Provenance: each value below was estimated by a machine-learned model emulating the named method, and none was calculated or measured. Some random noise has been added.

For substitutional selenium in the interfacial region of BaGe/Si(111) (remark: an idealized interface), we find the ML-r2SCAN solute segregation energy (energy with the dopant at its preferred interface site less that with it in the semiconductor) to be -2.5 eV.
Entry for nitrogen occupying one Si site at the amorphous Sn0.6Zn0.4O1.6/Si(100) interface (remark: an idealized interface; a learned potential made the glass): ML-r2SCAN segregation energy per dopant atom = -1.42 eV.
In this work, the segregation energy per dopant atom for the molybdenum interstitial where Na meets Ge(110) (remark: an idealized interface) at the ML-r2SCAN level is -2.4 eV.
Within ML-r2SCAN, the bulk-to-interface segregation energy for an interstitial lithium atom at the junction of CoSi2 and SiGe(110) (remark: an idealized interface) comes to -0.3 eV.
Method: ML-r2SCAN; property: dopant segregation energy (best interface site relative to the semiconductor interior, negative if the interface is preferred); structure: a single manganese interstitial at the boundary between Si(100) and a film of HfRh (remark: an idealized interface); value: about -2.6 eV.
For a system consisting of the Be_Si substitutional defect sitting between the PtIn2 film and the Si(111) surface (remark: an idealized interface), the ML-r2SCAN interfacial dopant segregation energy is -1.60 eV.
If you need the interfacial segregation energy for ScGe on SiGe(100) with a single gold interstitial at the interface (remark: an idealized interface), ML-r2SCAN gives -1.6 eV.
